# Properties predicted by machine learning for real and hypothetical materials

We ran ML-r2SCAN on YAgCd₂ (space group Cmcm) and found that its shear modulus μ is 25.2 GPa.